Estimated by a model fitted to DFT

Fm-3m HoS(100) on Pnma Sb2S3(100)
functional: ML-estimated r2SCAN+rVV10
remark: this method failed a lab check: work of separation
work of separation: 1 J/m²

Fdd2 Au2O3(100) on Cmc21 Rb2S3(110)
functional: ML-estimated r2SCAN+rVV10
work of separation: 1.2 J/m²

cubic Cs2ZrCl6(111) with an orthorhombic Cu3PSe4(010) overlayer
functional: ML-estimated r2SCAN+rVV10
work of separation: 0.2 J/m²

cubic MgAl2O4(111) with a monoclinic Pd5B2(100) overlayer
functional: ML-estimated r2SCAN+rVV10
remark: this method failed a lab check: work of separation
work of separation: 2.3 J/m²

monoclinic Y2SiO5(20-1) with a tetragonal TiSb2(101) overlayer
functional: ML-estimated r2SCAN+rVV10
remark: this method failed a lab check: work of separation
work of separation: 1.1 J/m²

rhombohedral Ge4As2Te7(0001) with a hexagonal Ti2InN(0001) overlayer
functional: ML-estimated r2SCAN+rVV10
remark: this method failed a lab check: work of separation
work of separation: 2.4 J/m²

hexagonal WSe2(0001) with a hexagonal ZrB2(0001) overlayer
functional: ML-estimated r2SCAN+rVV10
remark: this method failed a lab check: work of separation
work of separation: 2.1 J/m²

orthorhombic Ag2SeO4(001) with a tetragonal In(101) overlayer
functional: ML-estimated r2SCAN+rVV10
remark: this method failed a lab check: work of separation
work of separation: 1 J/m²